the BaO (001)–Cu (111) interface was studied in ML-r2SCAN+rVV10 with HSE06 band edges, where its Schottky barrier height for electrons equals 1.7 eV. Within ML-r2SCAN+rVV10 with HSE06 band edges, the KCl (110)–Pd (001) interface is found to have a Schottky barrier height for electrons of 2.8 eV. the YF₃ (001)–Pb (001) interface was studied in ML-r2SCAN+rVV10 with HSE06 band edges, where its Schottky barrier height for electrons equals 4.2 eV. Pb(111) on AlF3(11−20) (rhombohedral trifluoride structure) was studied in ML-r2SCAN+rVV10 with HSE06 band edges, where its Schottky barrier height for electrons equals 1.1 eV. Ni(001) on KCl(110) (rock salt structure) was studied in ML-r2SCAN+rVV10 with HSE06 band edges, where its Schottky barrier height for electrons equals 2.3 eV. Within ML-r2SCAN+rVV10 with HSE06 band edges, the La₂SiO₅ (100)–Pt (001) interface is found to have a Schottky barrier height for electrons of 3.5 eV. Within ML-r2SCAN+rVV10 with HSE06 band edges, Ta(110) on In2O3(01−12) (corundum structure) is found to have a Schottky barrier height for electrons of -0.7 eV. CuZn(110) on In2O3(0001) (corundum structure) was studied in ML-r2SCAN+rVV10 with HSE06 band edges, where its Schottky barrier height for electrons equals -0.3 eV. the Nb₂O₅ (100)–Na (110) interface was studied in ML-r2SCAN+rVV10 with HSE06 band edges, where its Schottky barrier height for electrons equals 0.2 eV. the ZrO2-terminated BaZrO₃ (001)–Ti (0001) interface was studied in ML-r2SCAN+rVV10 with HSE06 band edges, where its Schottky barrier height for electrons equals 0.6 eV. Mg(0001) on LaInO3(001) (orthorhombic perovskite structure) was studied in ML-r2SCAN+rVV10 with HSE06 band edges, where its Schottky barrier height for electrons equals 0.7 eV. Within ML-r2SCAN+rVV10 with HSE06 band edges, the TiO2-terminated BaTiO₃ (001)–Pt₃Sn (111) interface is found to have a Schottky barrier height for electrons of 0.4 eV. the MgO (001)–NiAl (110) interface was studied in ML-r2SCAN+rVV10 with HSE06 band edges, where its Schottky barrier height for electrons equals 3.6 eV. Within ML-r2SCAN+rVV10 with HSE06 band edges, the Li₂CO₃ (001)–TiAl (101) interface is found to have a Schottky barrier height for electrons of 2.9 eV. Within ML-r2SCAN+rVV10 with HSE06 band edges, the Bi₂O₃ (010)–Cr (110) interface is found to have a Schottky barrier height for electrons of 0.9 eV. AgMg(110) on TiO2(001) (anatase structure) was studied in ML-r2SCAN+rVV10 with HSE06 band edges, where its Schottky barrier height for electrons equals 0.0 eV. the MgF₂ (100)–Rh (001) interface was studied in ML-r2SCAN+rVV10 with HSE06 band edges, where its Schottky barrier height for electrons equals 3.2 eV. NiAl(110) on YPO4(100) (zircon structure) was studied in ML-r2SCAN+rVV10 with HSE06 band edges, where its Schottky barrier height for electrons equals 3.4 eV. Within ML-r2SCAN+rVV10 with HSE06 band edges, the Sc₂O₃ (110)–Ag (111) interface is found to have a Schottky barrier height for electrons of 2.6 eV. Rh(111) on ZrSiO4(101) (zircon structure) was studied in ML-r2SCAN+rVV10 with HSE06 band edges, where its Schottky barrier height for electrons equals 3.5 eV. Within ML-r2SCAN+rVV10 with HSE06 band edges, the Ta₂O₅ (110)–Bi (0001) interface is found to have a Schottky barrier height for electrons of 2.1 eV. the Y₂O₃ (110)–Ga (010) interface was studied in ML-r2SCAN+rVV10 with HSE06 band edges, where its Schottky barrier height for electrons equals 2.0 eV. Within ML-r2SCAN+rVV10 with HSE06 band edges, Nb(110) on La2SiO5(100) (X1 oxyorthosilicate structure) is found to have a Schottky barrier height for electrons of 1.8 eV. Within ML-r2SCAN+rVV10 with HSE06 band edges, the BeAl₂O₄ (100)–Pt₃Sn (111) interface is found to have a Schottky barrier height for electrons of 5.6 eV. Sb(0001) on Sr-ended SrZrO3(101) (orthorhombic perovskite structure) was studied in ML-r2SCAN+rVV10 with HSE06 band edges, where its Schottky barrier height for electrons equals 3.1 eV. the LiNbO₃ (11−20)–RuAl (110) interface was studied in ML-r2SCAN+rVV10 with HSE06 band edges, where its Schottky barrier height for electrons equals 1.1 eV. the Si₂N₂O (110)–TiN (001) interface was studied in ML-r2SCAN+rVV10 with HSE06 band edges, where its Schottky barrier height for electrons equals 3.7 eV. the BeAl₂O₄ (101)–Ru (0001) interface was studied in ML-r2SCAN+rVV10 with HSE06 band edges, where its Schottky barrier height for electrons equals 4.7 eV. the InTaO₄ (010)–Cu₃Au (111) interface was studied in ML-r2SCAN+rVV10 with HSE06 band edges, where its Schottky barrier height for electrons equals 2.1 eV. Within ML-r2SCAN+rVV10 with HSE06 band edges, the LiCl (110)–K (110) interface is found to have a Schottky barrier height for electrons of 1.8 eV. Within ML-r2SCAN+rVV10 with HSE06 band edges, the CeO₂ (110)–Pb (111) interface is found to have a Schottky barrier height for electrons of 0.9 eV. Within ML-r2SCAN+rVV10 with HSE06 band edges, the Sn-terminated CaSnO₃ (010)–K (110) interface is found to have a Schottky barrier height for electrons of 0.3 eV.